compound & space group & functional & remark & result \\
\hline
Sn2Ir2Sr & I4/mmm, #139 & ML-r2SCAN & - & formation energy from the elements -0.48 eV per atom \\
Nb3Hf on amorphous ZrO2 & - & ML-r2SCAN & a learned potential made the glass & unrelaxed interfacial separation energy per unit area 3.68 J/m² \\
Co8Ag3(1 1 3) surface & C2/m, #12 & an ML model of the study of adsorption in HSE06 (starting from r²SCAN's structures) & - & E_ads of OH (HSE06) -0.23 eV \\
Pt4Ni3Cu8Sr4 & P-4m2, #115 & ML-r2SCAN & - & formation energy from the elements -0.27 eV per atom \\